Values estimated by a neural network for possibly hypothetical materials

Hf2Ta2N3 (C2/m), (11-2) surface
functional: ML-r2SCAN+rVV10
work function φ: 3.15 eV

ZrRhGa$_5$(110) surface (No. 123)
functional: ML-DFT (r2SCAN)
work function φ: 4.34 eV